Formula, Symmetry, Functional, Highest LO frequency of the IR-active modes [cm⁻¹]
RbTlSnF6, No. 163, ML-r²SCAN, 550
SbAuS2, No. 166, ML-r²SCAN and r²SCAN+rVV10, 352
Sr2SnO4, I4/mmm, ML-r²SCAN, 738
Co2(TeO3)F2, No. 62, ML-r²SCAN+U and HSE06, 780
Mo2Se3O, No. 187, ML-r²SCAN and r²SCAN+rVV10, 592
Ag2CdGeO4, No. 33, ML-r²SCAN, 777
BaNiO2, P3121, ML-r²SCAN, 647
CaSb2F12, No. 5, ML-r²SCAN+rVV10 and r²SCAN, 712
Fe2CuAsP2O12, No. 2, ML-r²SCAN+U and HSE06, 1190
MnZn6Co2Re3O18, No. 14, ML-PBEsol+U, 784
AgInSiTe4, No. 82, ML-r²SCAN+rVV10 and r²SCAN, 353
Ag2TcBr6, R-3, ML-r²SCAN+rVV10 and HSE06, 249
BaAu2SnSe4, No. 50, ML-r²SCAN+rVV10 and r²SCAN, 249
Na2BeGeO4, No. 14, ML-r²SCAN, 979
Ba2CaFe2O6, No. 139, ML-r²SCAN+U and HSE06, 657
Rb7Np4AgBi4O24, No. 225, ML-r²SCAN and HSE06, 724
LiAs4O6Cl, No. 191, ML-r²SCAN+rVV10 and r²SCAN, 854
Sr2ZnSiS5, No. 61, ML-r²SCAN and r²SCAN+rVV10, 596
NaCdCl3, R-3, ML-r²SCAN, 261
GdMg2Te2AsP8, No. 5, ML-r²SCAN+rVV10 and r²SCAN, 458
RaNdGaO4, No. 19, ML-r²SCAN, 706
BaY2P2O7, P21, ML-r²SCAN and r²SCAN+rVV10, 1025
HgGaScO4, I-4, ML-r²SCAN and r²SCAN+rVV10, 766
CaAgScF6, No. 163, ML-r²SCAN, 561
NaErPt2O6, C2/c, ML-r²SCAN, 717
Cd2HgTe2Se, No. 12, ML-r²SCAN and r²SCAN+rVV10, 200
MoOBr4, No. 79, ML-r²SCAN and r²SCAN+rVV10, 855
La5Bi3O12, No. 24, ML-r²SCAN, 581
Nb3VCr2S2O22, No. 2, ML-r²SCAN, 1264
Nd2O2Te, No. 139, ML-r²SCAN, 538
SrLaCuSe3, Cmcm, ML-r²SCAN, 212
Mg3In2S6, No. 119, ML-r²SCAN+rVV10 and r²SCAN, 422